According to ML-r2SCAN+rVV10 with HSE06 band edges, orthorhombic calcium stannate (010) deposited on hexagonal molybdenum diselenide (0001) has a valence offset (film less substrate) of -1.59 eV.
At the ML-HSE06 hybrid DFT level, Ge15S14Se46Si25 glass (remark: a learned potential made the glass) shows an estimated gap without tail states of 2.59 eV.
At the ML-HSE06 hybrid DFT level, orthorhombic LaAl3Bi2O9 (Ibca, orthorhombic) shows an estimated band gap of 4.01 eV.
According to ML-r2SCAN+rVV10 with HSE06 band edges, a Si atom occupying a B lattice site in monoclinic BaB2Se4 (Cc, monoclinic) (in the growth that favours it most) (remark: further charges may be stable) has a formation energy with Fermi level in mid gap of 1.51 eV.
At the ML-r2SCAN meta-GGA level, BaZnSnSe4 (P31) shows an estimated band gap of 1.97 eV.
According to ML-r2SCAN with hybrid band edges, the a-Zr0.6Be0.4Se1.6/4H-SiC heterojunction (remark: a learned potential made the glass; this method failed a lab check) has an electron barrier of 0.23 eV.
At the ML-r2SCAN meta-GGA level, the orthorhombic Cr7CoSiPd14Pt8(001) surface (Pnma, orthorhombic) shows an adsorption energy of NH3 by r2SCAN of -1.10 eV.
According to ML-r2SCAN+rVV10, palladium(001) on top of TaN-terminated ditantalum nitride (−12−11) (remark: this method failed a lab check) has a work of separation of 4.64 J/m².
According to ML-r2SCAN with hybrid band edges, the a-Dy0.8Nb0.2O1.7/SiGe heterojunction (remark: a learned potential made the glass; this method failed a lab check; 4f levels left out) has an electron barrier of 1.65 eV.
According to ML-r2SCAN+rVV10, Ta0.56Ti0.38Nb0.06O2.31 glass (remark: a learned potential made the glass) has a density of 6.24 g/cm³.
According to ML-r2SCAN meta-GGA, gallium nitride (10-10) covered by titanium monoantimonide has an interface energy of 0.20 J/m².
According to ML-r2SCAN+rVV10, Cu3Au(111) on top of yttrium phosphate (100) (remark: this method failed a lab check) has a work of separation of 0.71 J/m².